formula  symmetry  functional  shear modulus G [GPa]
Cs2BeAg2HgTe4  I-4m2  ML-r2SCAN+rVV10  14